# Values estimated by a neural network for possibly hypothetical materials

We ran ML-r²SCAN+U+rVV10 on the (001) facet of Mg6ThO8 [P4/nmm] and found that its VBM depth below vacuum is 5.01 eV.
When the (010) facet of LaY3B24 [Cmmm] is calculated with ML-DFT (PBEsol), the work function is 3.87 eV.
When a Li substitutional on Ca in calcium telluride [Fm-3m] is calculated with ML-r²SCAN+rVV10 with HSE06 band edges (remark: further charges may be stable), the charge-state transition level (0/−1) referenced to the VBM is 0.10 eV.
When CaAuCl2 [R-3m] is calculated with ML-HSEsol, the estimated band-gap energy is 1.41 eV.
We ran ML-HSE06 hybrid DFT on kalicinite (potassium bicarbonate) and found that its estimated band-gap energy is 6.93 eV.
When rhodium(001) on vanadium pentoxide (001) is calculated with ML-r²SCAN+rVV10 (remark: this method failed a lab check), the work of separation (WoS) is 1.18 J m-2.
We ran ML-r²SCAN+rVV10 on ZnGeSb2 [P-4m2] and found that its estimated band-gap energy is 0.00 eV.
When Fdd2 Y3Ge5(011) on Pm-3m RbGeI3(110) is calculated with ML-r²SCAN+rVV10 (remark: this method failed a lab check), the work of interfacial separation is 0.67 J m-2.
When ZnInGaSiP4 [I-4] (temperature: 300) is calculated with ML-r²SCAN+rVV10, the isotopically pure average lattice thermal conductivity at room temperature (r2SCAN, BTE) is 29.1 W/(m·K).
We ran ML-r²SCAN+rVV10 on Sr2AlSb2 [P-1] (temperature: 300) and found that its isotopically pure average lattice thermal conductivity at room temperature (r2SCAN, BTE) is 1.71 W/(m·K).
When amorphous Sb45Y28Al27 oxide is calculated with an ML model of a learned potential, the density is 4.49 g/cc.
We ran ML-r²SCAN+rVV10 on the (101) surface of InAsS3 [Pnma] (from the bulk band edges) and found that its VBM depth below vacuum is 5.70 eV.
When the amorphous hafnium oxide/AlY interface, with 2 O/nm² at the interface is calculated with ML-r2SCAN meta-GGA (remark: a learned potential made the glass; this method failed a lab check), the effective gate work function φ_m,eff is 3.37 eV.
We ran ML-r²SCAN+rVV10 on the (71-1) facet of Mg3MnTa2N6 [C2/m] and found that its surface formation energy is 1.62 J m-2.
We ran ML-r2SCAN meta-GGA on the (100) facet of BaW2O6(TeO3) [Pnma] and found that its surface formation energy is 0.44 J m-2.
We ran ML-r2SCAN meta-GGA on V3Pt [Pm-3n] and found that its G-modulus is 115 GPa.